Task: estimate the ML-DFT (r2SCAN) result for Au2 Ni16 Sn1 Zn5 (space group Pm).
Answer: transverse sound speed 2.57 km/s